Source of all values: a machine-learned model estimating the named method's output, not calculations or measurements. Some random noise has been added.

As for the Ge-Ti pair (Ge_{Si}–Ti_{Si}) in diamond cubic silicon, the complex binding energy (energy cost of separating the pair) for neutral defects with surrogate HSE comes out at 0.62 eV.
In the case of a Ge–Cr defect pair (GeSi–CrSi) in diamond cubic Si (Fd-3m, #227), the complex binding energy for neutral pair from neutral constituents (positive means attraction) from surrogate HSE is about 0.2 eV.
Property: binding energy E_b (positive means attraction) for neutral pair from neutral constituents; system: Fe_Ge-B_Si in zinc-blende Si0.5Ge0.5 (F-43m, No. 216, an ordered alloy); surrogate HSE value: 0.28 eV.
With surrogate HSE, the association energy for neutral defects (positive if bound) for the Ta_i–Mo_i complex in α-germanium is about 1.0 eV.
